ML-r2SCAN+rVV10 predicts that a scandium trialuminide (111)/Ta-terminated tantalum diboride (0001) stack (remark: this method failed a lab check) has a work of separation (WoS) of 4.07 J m⁻².